Approximate values from a learned model (not simulated directly)

When Al on Si's site in SiB3 (Imma) is calculated with ML-DD-RSH-CAM (remark: further charges may be stable), the (0/-) CTL above the VBM is 1.10 eV.